Machine-learning estimates, not calculations

θ-Al2O3, aluminum-vacancy-assisted migration of aluminum-site niobium, q = -1 | surrogate HSE | migration barrier: 2.79 eV